A fitted model's guesses for known or invented materials (not calculations).

amorphous Ti60Hf28Ba12 oxide by ML-r2SCAN+rVV10 (remark: a learned potential made the glass) → Young's modulus 110 GPa
amorphous N63Si23W14 oxide by ML-r2SCAN+rVV10 (remark: a learned potential made the glass) → Young's modulus 41 GPa
amorphous silicon aluminum oxynitride (Si<sub>0.63</sub>Al<sub>0.37</sub>O<sub>0.743</sub>N<sub>0.714</sub>) by ML-r2SCAN+rVV10 (remark: a learned potential made the glass) → Young's modulus 176 GPa
a-B<sub>0.57</sub>Pb<sub>0.43</sub>O<sub>x</sub> by ML-r2SCAN+rVV10 (remark: a learned potential made the glass) → Young's modulus 36 GPa
amorphous Al71Zn29 oxynitride with 50% N by ML-r2SCAN+rVV10 (remark: a learned potential made the glass) → Young's modulus 163 GPa
a-Al<sub>0.51</sub>Mg<sub>0.3</sub>Nb<sub>0.19</sub>O<sub>x</sub> by ML-r2SCAN+rVV10 (remark: a learned potential made the glass) → Young's modulus 126 GPa
a-SnAlO<sub>x</sub> (Sn:Al = 86:14) by ML-r2SCAN+rVV10 (remark: a learned potential made the glass) → Young's modulus 134 GPa
amorphous B61Y24Si11Zn4 oxide by ML-r2SCAN+rVV10 (remark: a learned potential made the glass) → Young's modulus 69 GPa
a-Pt–Si–B–C (16 at.% Pt, 40 at.% Si, 26 at.% B and 18 at.% C, mass density 1.650 g cm⁻³) by ML-r2SCAN+rVV10 (remark: a learned potential made the glass) → Young's modulus 81 GPa
amorphous Ge54Si35N11 oxide by ML-r2SCAN+rVV10 (remark: a learned potential made the glass) → Young's modulus 55 GPa
a-AlBiO<sub>x</sub> (Al:Bi = 61:39) by ML-r2SCAN+rVV10 (remark: a learned potential made the glass) → Young's modulus 87 GPa
a-BiLaO<sub>x</sub> (Bi:La = 74:26) by ML-r2SCAN+rVV10 (remark: a learned potential made the glass) → Young's modulus 44 GPa
a-Cu–Si (11 at.% Cu and 89 at.% Si, mass density 3.218 g cm⁻³) by ML-r2SCAN+rVV10 (remark: a learned potential made the glass) → Young's modulus 181 GPa
Fe–Si–P amorphous alloy (85 at.% Fe, 4 at.% Si and 11 at.% P) by ML-r2SCAN (remark: a learned potential made the glass; the modulus is about 15% above a fully relaxed glass's) → Young's modulus 147 GPa
amorphous hafnium aluminum oxynitride (Hf<sub>0.72</sub>Al<sub>0.28</sub>O<sub>1.447</sub>N<sub>0.276</sub>) by ML-r2SCAN+rVV10 (remark: a learned potential made the glass) → Young's modulus 160 GPa
a-Si<sub>0.31</sub>Al<sub>0.27</sub>Y<sub>0.26</sub>Hf<sub>0.16</sub>O<sub>x</sub> by ML-r2SCAN+rVV10 (remark: a learned potential made the glass) → Young's modulus 109 GPa
amorphous In53Ga21Zn17Sn9 oxide by ML-r2SCAN+rVV10 (remark: a learned potential made the glass) → Young's modulus 109 GPa
amorphous tellurium aluminum titanium oxynitride (Te<sub>0.6</sub>Al<sub>0.33</sub>Ti<sub>0.07</sub>O<sub>1.245</sub>N<sub>0.393</sub>) by ML-r2SCAN+rVV10 (remark: a learned potential made the glass) → Young's modulus 71 GPa
a-Al–P–C (47 at.% Al, 23 at.% P and 30 at.% C) by ML-r2SCAN (remark: a learned potential made the glass; the modulus is about 15% above a fully relaxed glass's) → Young's modulus 132 GPa
a-As–Sb–Te (41 at.% As, 25 at.% Sb and 34 at.% Te) by ML-r2SCAN+rVV10 (remark: a learned potential made the glass) → Young's modulus 24 GPa
Co–B–C amorphous alloy (71 at.% Co, 24 at.% B and 5 at.% C) by ML-r2SCAN (remark: a learned potential made the glass; the modulus is about 15% above a fully relaxed glass's) → Young's modulus 194 GPa
Fe–Nb–Al–B amorphous alloy (79 at.% Fe, 5 at.% Nb, 5 at.% Al and 11 at.% B) by ML-r2SCAN (remark: a learned potential made the glass; the modulus is about 15% above a fully relaxed glass's) → Young's modulus 151 GPa
Fe–Si–B amorphous alloy (79 at.% Fe, 8 at.% Si and 13 at.% B) by ML-r2SCAN (remark: a learned potential made the glass; the modulus is about 15% above a fully relaxed glass's) → Young's modulus 163 GPa
a-Ti–Te–Se (49 at.% Ti, 39 at.% Te and 12 at.% Se) by ML-r2SCAN+rVV10 (remark: a learned potential made the glass) → Young's modulus 52 GPa
a-Si<sub>0.5</sub>La<sub>0.43</sub>Al<sub>0.07</sub>O<sub>x</sub> by ML-r2SCAN+rVV10 (remark: a learned potential made the glass) → Young's modulus 77 GPa
Fe–Ti–B amorphous alloy (49 at.% Fe, 16 at.% Ti and 35 at.% B) by ML-r2SCAN (remark: a learned potential made the glass; the modulus is about 15% above a fully relaxed glass's) → Young's modulus 204 GPa
amorphous Si73Ge27 oxynitride with 15% N by ML-r2SCAN+rVV10 (remark: a learned potential made the glass) → Young's modulus 79 GPa
amorphous Te43Zr27Si17Pb13 oxide by ML-r2SCAN+rVV10 (remark: a learned potential made the glass) → Young's modulus 54 GPa
a-Ag–Te–Se–S (23 at.% Ag, 29 at.% Te, 13 at.% Se and 35 at.% S) by ML-r2SCAN+rVV10 (remark: a learned potential made the glass) → Young's modulus 28 GPa
a-As–Sb–Te–Se (3 at.% As, 18 at.% Sb, 32 at.% Te and 47 at.% Se) by ML-r2SCAN+rVV10 (remark: a learned potential made the glass) → Young's modulus 18 GPa
a-La–Te–S (26 at.% La, 63 at.% Te and 11 at.% S) by ML-r2SCAN+rVV10 (remark: a learned potential made the glass) → Young's modulus 32 GPa
Fe–Co–Al–Hf amorphous alloy (63 at.% Fe, 16 at.% Co, 15 at.% Al and 6 at.% Hf) by ML-r2SCAN (remark: a learned potential made the glass; the modulus is about 15% above a fully relaxed glass's) → Young's modulus 142 GPa